{"formula": "Pt6CuZn5 intermetallic", "sg": "#71", "xc": "ML-r2SCAN", "imaginary dielectric function ε2 (interband only) at 2 eV": 15}
{"formula": "HfCo7", "sg": "Fm-3m", "xc": "ML-r2SCAN", "imaginary dielectric function ε2 (interband only) at 2 eV": 28}
{"formula": "Ba3AgAu2 intermetallic", "sg": "#65", "xc": "ML-r2SCAN", "imaginary dielectric function ε2 (interband only) at 2 eV": 6.0}
{"formula": "AlSrGeF", "sg": "#129", "xc": "ML-r2SCAN", "imaginary dielectric function ε2 (interband only) at 2 eV": 2.7}
{"formula": "platinum silver silicide (Pt4Ag2Si7)", "sg": "#12", "xc": "ML-r2SCAN", "imaginary dielectric function ε2 (interband only) at 2 eV": 18}
{"formula": "zirconium rhodium platinum germanide (ZrRhPtGe)", "sg": "#119", "xc": "ML-r2SCAN", "imaginary dielectric function ε2 (interband only) at 2 eV": 24}
{"formula": "Sn3SbSe2", "sg": "#139", "xc": "ML-r2SCAN+rVV10", "imaginary dielectric function ε2 (interband only) at 2 eV": 39}
{"formula": "calcium gold antimonide (Ca4Au3Sb)", "sg": "#139", "xc": "ML-r2SCAN", "imaginary dielectric function ε2 (interband only) at 2 eV": 14}